All results below come from a machine-learned surrogate that estimates what the named method would give; none is a calculation or measurement. Some random noise has been added.

Next is silicon containing vanadium at a site normally held by Si and an interstitial Pt atom as nearest neighbours, where ML-estimated HSE06 puts the neutral complex binding energy at about 1.2 eV.
Entry for the first-neighbour pair formed by Fe on the Ge sublattice and substitutional Y on the Ge site in SiGe, ordered as zinc blende (the real alloy is random): ML-estimated HSE06 association energy (energy released on pairing, with all species neutral) = 1.4 eV.
We consider a single H atom replacing Ge with an interstitial O atom as its nearest neighbour in SiGe, ordered as zinc blende (the real alloy is random), for which the ML-estimated HSE06 pair stabilization energy (energy saved by combining two neutral defects into a neutral complex) is 2.1 eV.
The ML-estimated HSE06 data give the pair binding strength (energy by which the neutral pair lies below its separate neutral constituents) for Ge occupying one Si site and an interstitial Co atom in adjacent positions in the 3C-SiC lattice as 0.5 eV.
For the bulk-to-interface segregation energy of one Sb atom in place of a host Si atom sitting between the V3Si (A15) film and the SiGe(110) surface (remark: an idealized interface), ML-estimated r2SCAN yields about -0.9 eV.
The entry for the 1NN complex of Mg substituting for Y with the C_O substitutional defect in bixbyite Y2O3 records the ML-estimated HSE06 pair stabilization energy (energy saved by combining two neutral defects into a neutral complex) as about 1.78 eV.
[ML-estimated HSE06] The pair binding strength (energy by which the neutral pair lies below its separate neutral constituents) for the 1NN complex of an empty O lattice site with substitutional N on the O site in ZrSiO4 is 2.2 eV.
Modelling Zn occupying one Ge site at the boundary between Ge(110) and a film of Sb (remark: an idealized interface) with ML-estimated r2SCAN, one finds that the best-site segregation energy (interface minus semiconductor interior) is -0.7 eV.
Method: ML-estimated r2SCAN; property: interfacial segregation energy (energy at the preferred interface site, taking the semiconductor interior as zero); structure: Sn at a site normally held by Si at the interface of RhSi on SiGe(001) (remark: an idealized interface); value: -0.3 eV.
The ML-estimated r2SCAN prediction for the relaxed work of separation (impurity left on the energetically preferred surface) of Ca(111) in contact with TiN(110) (rock salt structure) across an interface containing an amount of F equivalent to 0.50 ML (remark: not checked against measurements) is 2.25 J/m2.
ML-estimated HSE06 predicts the binding energy (energy released when two neutral defects form a neutral pair) for one Cl atom in an interstitial position paired with an interstitial Ta atom at nearest-neighbour distance in quartz-type GeO2 to be about 4.5 eV.
The ML-estimated r2SCAN prediction for the segregation energy (dopant energy at the best interface site minus that inside the semiconductor) of an extra Au atom between lattice sites at the Si(001) face beneath a layer of Cr (bcc) (remark: an idealized interface) is -3.1 eV.
The value we adopt for the ML-estimated HSE06 binding energy (neutral pair relative to its separate neutral parts, positive if bound) of rutile SnO2 containing one Mo atom in an interstitial position and N at a site normally held by O as nearest neighbours is 3.9 eV.
We report the ML-estimated HSE06 defect-pair binding energy for substitutional Cl in the first coordination shell of the Pt-on-Ge substitution in Ge (Fd-3m) (remark: all defects neutral) as 1.41 eV.
